formula	functional	remark	valence offset (film less substrate) [eV]
P2₁/c neodymium disulfide (100)/Pna2₁ zinc germanium nitride (120) heterostructure	ML-r2SCAN+rVV10 with HSE06 band edges	4f levels left out	1.00
R3̄c aluminum fluoride (101̄1)/P6₃/mmc molybdenum diselenide (0001) heterostructure, lattice match 2	ML-r2SCAN+rVV10 with HSE06 band edges	-	-7.25
P3̄m1 magnesium bromide (0001)/Pnma InSbS₃(001) heterostructure	ML-r2SCAN+rVV10 with HSE06 band edges	-	-1.47
F-43m ZnSe(111)A on R-3m LaCuO2(11-20)	ML-r2SCAN+rVV10 with HSE06 band edges	-	0.97
Pnma La₂TiO₅(001)/R3̄m thallium bismuth telluride (101̄4) heterostructure	ML-r2SCAN+rVV10 with HSE06 band edges	-	-2.53
Fm3̄m lanthanum nitride (100)/P2₁/c lanthanum vanadate (010) heterostructure, lattice match 2	ML-r2SCAN+rVV10 with HSE06 band edges	-	4.09
R-3 CaSnF6(01-12) on I4/mcm SrS2(001)	ML-r2SCAN+rVV10 with HSE06 band edges	-	-6.05
P2₁/c strontium metaniobate (101)/Fm3̄m calcium oxide (100) heterostructure, lattice match 2	ML-r2SCAN+rVV10 with HSE06 band edges	-	-1.37
P4bm Ba2TiSi2O8(110) on Fm-3m PbSe(100)	ML-r2SCAN+rVV10 with HSE06 band edges	-	-3.63
Pa3̄ platinum diarsenide (110)/P6₃/mmc boron nitride (0001) heterostructure	ML-r2SCAN+rVV10 with HSE06 band edges	-	1.61
Fd3̄m carbon(100)/R3̄ antimony triiodide (101̄1) heterostructure	ML-r2SCAN+rVV10 with HSE06 band edges	-	-0.27
I4/mcm tribarium silicate (112)/Fm3̄m ceria(110) heterostructure	ML-r2SCAN+rVV10 with HSE06 band edges	-	1.24
Pnma strontium hafnate (001)/Fd3̄m lanthanum zirconate (110) heterostructure	ML-r2SCAN+rVV10 with HSE06 band edges	-	-0.26
F-43m GaSb(111)A on R-3c Al2O3(0001)	ML-r2SCAN+rVV10 with HSE06 band edges	-	3.77
Fm3̄m potassium hydride (100)/Pnma strontium zinc oxide (001) heterostructure	ML-r2SCAN+rVV10 with HSE06 band edges	-	-0.03
Pbam lead zirconate (001)/I4₁/a barium molybdate (001) heterostructure	ML-r2SCAN+rVV10 with HSE06 band edges	-	2.27
C2/m arsenic telluride (001)/I4̄2d FeGaS₂(110) heterostructure	ML-r2SCAN+rVV10 with HSE06 band edges	-	0.53
Fm-3m NaCl(100) on Fm-3m Rb2SnCl6(111)	ML-r2SCAN+rVV10 with HSE06 band edges	-	0.41
R3̄m barium orthovanadate (011̄2)/P4̄m2 Ga₂AsP(100) [zincblende (110)] heterostructure	ML-r2SCAN+rVV10 with HSE06 band edges	-	-3.69
Pnma rubidium tetrachlorozincate (001)/Fd3̄m germanium(110) heterostructure	ML-r2SCAN+rVV10 with HSE06 band edges	-	-4.01
P3121 BaZnO2(01-12) on P4/nmm SmSF(001)	ML-r2SCAN+rVV10 with HSE06 band edges	4f levels left out	-0.74
R-3c CaCO3(10-14) on Fd-3m La2Hf2O7(110)	ML-r2SCAN+rVV10 with HSE06 band edges	-	-0.32
P2₁/m hexaindium heptasulfide (101)/Pnma strontium hafnate (010) heterostructure	ML-r2SCAN+rVV10 with HSE06 band edges	-	2.78
F4̄3m aluminum antimonide (110)/Pnma Sr₃GeO(100) heterostructure	ML-r2SCAN+rVV10 with HSE06 band edges	-	-0.68